Estimates for ideal, clean interfaces

| formula | functional | remark | result |
|---|---|---|---|
| LaCd(111) deposited on ThRh$_3$(111) | surrogate r²SCAN+rVV10 | - | work of separation (WoS) 3.3 J/m² |
| HgIn(10$\bar{1}$4) deposited on Ni$_3$P(100) | surrogate r²SCAN+rVV10 | - | work of separation (WoS) 2.2 J/m² |
| TiN(001)/ScB$_2$(10$\bar{1}$1) interface | surrogate r²SCAN+rVV10 | this method has passed no lab check, and failed one on pairs that react | interfacial cleavage energy 2.1 J/m² |
| TaRu(101) deposited on CdCN$_2$(01$\bar{1}$2) | surrogate r²SCAN+rVV10 | this method failed a lab check: work of separation | work of separation (WoS) 2.2 J/m² |
| IrGe(001) deposited on NbRh$_3$(100) | surrogate r²SCAN+rVV10 | - | work of separation (WoS) 4 J/m² |
| ZrAl$_3$(001) deposited on CdZnTe$_2$(001) [zincblende (100)] | surrogate r²SCAN+rVV10 | this method failed a lab check: work of separation | work of separation (WoS) 0.9 J/m² |
| C2/m MgV2O6(10-1) on F-43m GaP(110) | surrogate r²SCAN+rVV10 | - | work of separation (WoS) 0.4 J/m² |
| AgScSe$_2$(10$\bar{1}$0) deposited on CuPN$_2$(100) | surrogate r²SCAN+rVV10 | - | work of separation (WoS) 1.2 J/m² |